Estimates for ideal, clean interfaces

estimated r2SCAN+rVV10 run on Pbam Ti9Se2(100) on Pm-3m FeNi3(110) finished: work of separation W_sep = 4.99 J/m^2
estimated r2SCAN+rVV10 run on YSi(010) (Cmcm) on top of TaN(100) (Fm3̄m) finished: work of separation W_sep = 1.65 J/m^2
estimated r2SCAN+rVV10 run on Ca₄Bi₂O(001) (I4/mmm) on top of KCl(100) (Fm3̄m) finished: work of separation W_sep = 0.29 J/m^2
estimated r2SCAN+rVV10 run on Tc(0001) (P6₃/mmc) on top of AgGaTe₂(103) (I4̄2d) (remark: this method failed a lab check: work of separation) finished: work of separation W_sep = 2.17 J/m^2
estimated r2SCAN+rVV10 run on NbN(101̄2) (P6̄m2) on top of Ag(100) (Fm3̄m) finished: work of separation W_sep = 2.76 J/m^2
estimated r2SCAN+rVV10 run on Pm-3m HfRu(110) on Pnnm RuSb2(010) (remark: this method failed a lab check: work of separation) finished: work of separation W_sep = 2.49 J/m^2
estimated r2SCAN+rVV10 run on Fm-3m Al(110) on Fm-3m ScSb(100) finished: work of separation W_sep = 1.04 J/m^2
estimated r2SCAN+rVV10 run on YSb(100) (Fm3̄m) on top of KPrS₂(101̄4) (R3̄m) (remark: this method failed a lab check: work of separation) finished: work of separation W_sep = 0.93 J/m^2
estimated r2SCAN+rVV10 run on NaCl(100) (Fm3̄m) on top of SmSI(0001) (R3̄m) finished: work of separation W_sep = 0.18 J/m^2
estimated r2SCAN+rVV10 run on ZrIr₃(100) (Pm3̄m) on top of BaTiO₃(100) (Amm2) (remark: this method failed a lab check: work of separation) finished: work of separation W_sep = 3.13 J/m^2
estimated r2SCAN+rVV10 run on TaRu(111) (P4/mmm) on top of LiBr(100) (Fm3̄m) (remark: this method failed a lab check: work of separation) finished: work of separation W_sep = 0.87 J/m^2
estimated r2SCAN+rVV10 run on NiSi(001) (Pnma) on top of Li₃Sb(100) (Fm3̄m) (remark: this method failed a lab check: work of separation) finished: work of separation W_sep = 1.74 J/m^2
estimated r2SCAN+rVV10 run on Pm-3m Cu3Au(100) on R-3m RbSmO2(0001) (remark: this method failed a lab check: work of separation) finished: work of separation W_sep = 0.46 J/m^2
estimated r2SCAN+rVV10 run on K(110) deposited on Ga-terminated Ti₂GaC(0001) (211 MAX type) (remark: this method has passed no lab check, and failed one on pairs that react) finished: work of separation W_sep = 0.89 J/m^2
estimated r2SCAN+rVV10 run on K₂PtS₂(011) (Immm) on top of ZrGeTe₄(010) (Cmc2₁) finished: work of separation W_sep = 0.25 J/m^2
estimated r2SCAN+rVV10 run on P-3m1 SiTe2(0001) on Pnnm Zr2Se(010) finished: work of separation W_sep = 2.47 J/m^2
estimated r2SCAN+rVV10 run on MoO₂(001) (P4₂/mnm) on top of CsPbF₃(100) (Pm3̄m) (remark: this method failed a lab check: work of separation) finished: work of separation W_sep = 1.27 J/m^2
estimated r2SCAN+rVV10 run on NbRh₃(110) (Pm3̄m) on top of SrTiO₃(110) (Pm3̄m) (remark: this method failed a lab check: work of separation) finished: work of separation W_sep = 2.24 J/m^2
estimated r2SCAN+rVV10 run on TbHg(110) (Pm3̄m) on top of Cu₃Au(100) (Pm3̄m) finished: work of separation W_sep = 2.76 J/m^2
estimated r2SCAN+rVV10 run on Sc(0001) on Pt-ended PtCoO2(0001) (delafossite structure) (remark: this method has passed no lab check, and failed one on pairs that react) finished: work of separation W_sep = 7.01 J/m^2
estimated r2SCAN+rVV10 run on P6222 NbGe2(10-11) on I4/mcm CuAl2(101) finished: work of separation W_sep = 2.58 J/m^2
estimated r2SCAN+rVV10 run on I4/m Nb4N5(001) on Im-3m Mo(100) finished: work of separation W_sep = 4.04 J/m^2
estimated r2SCAN+rVV10 run on Ir₃Si(101) (I4/mcm) on top of 4H SiC(101̄0) (remark: this method failed a lab check: work of separation) finished: work of separation W_sep = 3.76 J/m^2
estimated r2SCAN+rVV10 run on TiAl₃(001) (I4/mmm) on top of SrHg(100) (Pm3̄m) finished: work of separation W_sep = 2.34 J/m^2
estimated r2SCAN+rVV10 run on Rh(001) deposited on C(111) (diamond structure) (remark: this method failed its lab check) finished: work of separation W_sep = 2.89 J/m^2
estimated r2SCAN+rVV10 run on SrPd₅(0001) (P6/mmm) on top of CuGaS₂(103) (I4̄2d) (remark: this method failed a lab check: work of separation) finished: work of separation W_sep = 2.04 J/m^2
estimated r2SCAN+rVV10 run on YGe(001) (Cmcm) on top of LuPO₄(110) (I4₁/amd) (remark: this method failed a lab check: work of separation) finished: work of separation W_sep = 0.86 J/m^2
estimated r2SCAN+rVV10 run on Pd₄S(001) (P4̄2₁c) on top of AlAs(100) (F4̄3m) (remark: this method failed a lab check: work of separation) finished: work of separation W_sep = 2.91 J/m^2
estimated r2SCAN+rVV10 run on Hf₂Si(211) (I4/mcm) on top of AgI(110) (F4̄3m) (remark: this method failed a lab check: work of separation) finished: work of separation W_sep = 1.43 J/m^2
estimated r2SCAN+rVV10 run on Nd(0001) (P6₃/mmc) on top of LaPd₃(111) (Pm3̄m) finished: work of separation W_sep = 2.45 J/m^2
estimated r2SCAN+rVV10 run on CoSn(202̄1) (P6/mmm) on top of TiH₂(101) (I4/mmm) finished: work of separation W_sep = 2.03 J/m^2
estimated r2SCAN+rVV10 run on NaCl(100) (Fm3̄m) on top of Lu₂Si₂O₇(110) (C2/m) finished: work of separation W_sep = 0.56 J/m^2